Estimates, from a fitted model

# ML-estimated elastic constant c12 [GPa]; ML-estimated θ_D [K]; ML-estimated volume modulus [GPa]; ML-estimated thermal conductivity [W m⁻¹ K⁻¹]; ML-estimated enthalpy of formation [eV per atom]
CaKF3 is 23, 420, 50, 4.44, -3.74
Ti₀.₈₅Cl₀.₁₅ is 75, 360, 108, 3.52, -0.41
HgZn₂ is 47, 200, 55, 60, -0.01
SeF₆ is 3.4, 150, 6.9, 1.47, -1.62
Zn₃Al₂Si₃O₁₂ is 120, 680, 179, 3.86, -2.88
Hf0.9Y0.1O1.909 (Fm-3m) is 130, 450, 200, 2.92, -3.86
PtCuNi is 150, 320, 199, 74, -0.09
Zr0.08Au0.92 is 130, 160, 155, 40.9, -0.16